Estimates, from a fitted model

# ML-estimated energy gap [eV]
GaBi2Se2ICl4: 1.72
Mn2S0.95Te0.05Se (P6_3mc, no. 186): 3.04
Mg0.95Ni0.05F2: 8.81
K2Sb3AgSe6: 1.39
Li2Ho2Sb2S7: 1.94
AgCaTeF: 2.46
FeBr6Rh2: 1.93
NaNbS2O7: 3.52
Sc0.92Y0.08N: 1.27
LiNdTe2: 1.63
Mg0.6Ni0.4O: 3.91
As7Ga4In3: 0.82
Ca0.1Eu0.9Ir4In2Ge4: 0.26
Zr0.98Ce0.02O2: 5.21
AsS1.26Se0.74: 1.91
Sm4MoP2O12: 2.48
Rb2EuSb3AsS8: 1.47
Ca2MgAs2 (Cmc2_1, no. 36): 1.76
Na4HfS4: 3.20
Li0.3Ag0.7O: 0.98
Mn3Te2Ru0.3Ir0.7O10: 1.76
Cu0.58Al1.42Se1.9: 2.54
Na3Ga3Co2O8: 2.68
ordered W0.25Mo0.75S2: 1.98
Hg3PSe4Br: 2.25
K0.95Na0.05VO3 (P2_1/c, no. 14): 2.98
Mn2Al3Br9O31: 3.13
Sn0.25Ge0.75Si3Te4: 0.97
Cs3Ag9(PS4)4: 2.72
RbCd3Ta3O11: 3.75
BaMn6Nb2V2O32: 1.72
Ba0.47Sr0.53ZnSO: 3.66